formula	symmetry	functional	remark	result
orthorhombic PrCo2In	No. 51	ML-r²SCAN	-	formation enthalpy -0.23 eV per atom
triclinic Ba4Tb4Ag4Se9O3	No. 2	ML-r2SCAN+rVV10	-	bulk modulus K 63 GPa
δ-Ni2Si(001) on an orthorhombic MgTi2O5(001) substrate	-	ML-r2SCAN+rVV10	this method failed a lab check	work of separation (WoS) 1.53 J/m^2
cubic RbK2As	No. 225	ML-GGA-PBEsol	-	bulk modulus K 18.0 GPa
RhSn2 on top of AlGaN2(000-1)	-	ML-r²SCAN	-	specific interfacial energy 2.05 J/m^2
cubic LuScRh2	No. 225	ML-r²SCAN	-	predicted energy band gap 0.00 eV
triclinic Pb16CuZr12Ti3O48	No. 1	ML-r²SCAN	-	formation enthalpy -2.57 eV per atom
a-Te0.35Zr0.26La0.21Pb0.18O1.71	-	ML-r2SCAN with HSE06's shift	a learned potential made the glass; this method failed a lab check	predicted Tauc-plot optical bandgap 3.63 eV